| Crystal | Space group | Theory | ρλ along the worst axis [×10⁻¹⁶ Ω m²] |
|---|---|---|---|
| monoclinic Fe₄Mn₃Sb₉ | C2/m | ML-r²SCAN | 40 |